Task: estimate the ML-r²SCAN+U+rVV10 result for Cs2VCl5 in #107.
Answer: average electron effective mass 22.7 m0